Estimates for ideal, clean interfaces

Calculations on P42/mnm Ti2N(110) on I4122 CdAs2(110) with ML-r2SCAN+rVV10 (remark: this method failed a lab check: work of separation) yield a work of separation of 3.4 J m⁻².
Calculations on the valentinite-type Sb2O3(100)/Cu(111) interface with ML-r2SCAN+rVV10 (remark: this method failed a lab check: a work of adhesion's change between two substrates) yield a work of separation of 0.49 J m⁻².